Estimates, from a fitted model

For each compound: ML-estimated band gap energy [eV]; ML-estimated room-temperature thermal conductivity [W/(cm K)]
BaCu3CrS4, 1.36 0.0080
FeTe0.94Se0.06, 0.54 0.0273
NaKSe2O7, 4.60 0.0151
Fm-3m CrO, 2.11 0.176
ZrW1.9Te0.1O8, 3.94 0.0390
In0.8Sn0.2Bi2Te4, 0.31 0.0061
InAl2As2.76Si0.24, 1.75 0.0427
La11N20, 0.99 0.059
Rb5Se3, 1.83 0.0088
FeCl3O9, 3.00 0.0247
Ba9Hf3Sn2S19 (C2/c, no. 15), 2.25 0.0072
Na4Sr10Ge3Te3O15, 2.82 0.0128
Fe1.21Ni0.79P2S6, 1.39 0.0364
La1.3Co0.7O2.28N0.66, 1.72 0.0266
Cs3Al2As5O12, 4.22 0.0140
Sm2MnH2S6, 1.85 0.0126
Rb2SnBr5.38I0.62, 2.23 0.00466
Tl0.1K1.9Gd2Sb2Se9, 1.32 0.0070
ZnInAgSe3, 1.64 0.0090
Fe2I5Pb4S4, 1.44 0.0066
Zn0.9Sn0.1S, 2.96 0.0336
Al0.8In0.2As0.75Sb0.25, 1.70 0.073
Ag2Sr0.96Sn0.04GeS4, 1.81 0.0058
CuNi(CO)4, 2.40 0.051